Estimated by a model fitted to DFT

When a film of B2 TbMg(100) on rock-salt CdO(100) is calculated with ML-estimated r2SCAN+rVV10 (remark: this method failed a lab check: work of separation), the ideal work of separation is 3 J/m².

When Fm-3m Pd(110) on Fd-3m LaPt2(100) is calculated with ML-estimated r2SCAN+rVV10, the ideal work of separation is 4.3 J/m².

We ran ML-estimated r2SCAN+rVV10 on a film of tetragonal Sn(100) on cubic KHgF$_3$(100) (remark: this method failed a lab check: work of separation) and found that its ideal work of separation is 1.8 J/m².

We ran ML-estimated r2SCAN+rVV10 on a film of hexagonal Co(10-10) on tetragonal HfSiS(001) and found that its ideal work of separation is 1.8 J/m².